Properties predicted by machine learning for known or invented materials (not first-principles results):

- bilayer NbSe2I2: ML-r²SCAN+rVV10 (remark: this method failed a lab check) work of separation 0.232 J/m²
- Ca$_6$Cu$_{23}$ intermetallic (Fm$\bar{3}$m), (111) facet: ML-r2SCAN surface energy 1.12 J/m²
- FePoCl$_6$ (P$\bar{1}$): ML-r²SCAN+U+rVV10 hole mass 11.4 m_e
- YZn$_3$Ga$_2$ intermetallic (C2/m), (31$\bar{1}$) facet: ML-r2SCAN work function 4.18 eV